Estimates, from a fitted model

Columns: ML-estimated θ_D [kelvins]; ML-estimated modulus of compression [GPa]
TaRuGe = 278, 220
Os5Si2P = 306, 290
CaPd2Zr2 = 221, 95
LuAg2P = 225, 92
Ce(WO4)2 = 295, 64
Li0.0025Cu0.0475ZrTe3 = 184, 40.3
Hg3Bi1.99Te0.01 = 89.6, 37.5
BaGe2Ru2 = 256, 74
Mo5P2.25B0.75 = 479, 274
Pr0.3Nd0.7Sc0.95Sb = 250, 65
La(AlRh)2 = 253, 114
LaIrPO = 295, 125
YMg2Ga9 [P63/mmc] = 290, 63
Ti3AlGe2 = 490, 125
Li0.3Ta0.96Ni0.04S2 = 266, 79
Mg0.9775Ni0.0225 = 396, 37.3
Sm2Zr2S7 = 314, 83
CuB2Se4 = 298, 67
Si1.6Ge1.4Mo5 = 492, 238
Mn0.95Hf0.05 = 426, 140
GeMn2 = 360, 82
V0.21Nb0.79 [Im-3m] = 274, 158
CuIr2Te3.71S0.29 = 161, 83
cubic MnSn0.0167Sb0.15Ge0.1667Ir0.3333 [Pm-3m, cubic] = 336, 125
tetragonal V3Ge2 [P4/mbm, tetragonal] = 482, 154
SrCo2 = 237, 74
CaBi2Pd = 171, 62
MnSb2Pb5S11 = 179, 32.2
LuSnAu2 [Fm-3m] = 161, 109
tetragonal Na0.86Al0.98Si1.14Ga0.014 [P4/nmm, tetragonal] = 375, 42.8
Sn16Ti = 201, 54
Ru3As = 326, 248